{"formula": "Rh4Pt5Ru", "sg": "P-1", "xc": "ML-DFT (r2SCAN)", "universal anisotropy index": 0.25}
{"formula": "BiHf2Pt2", "sg": "#127", "xc": "ML-DFT (r2SCAN)", "mean interband ε2 from 800 to 2500 nm": 43}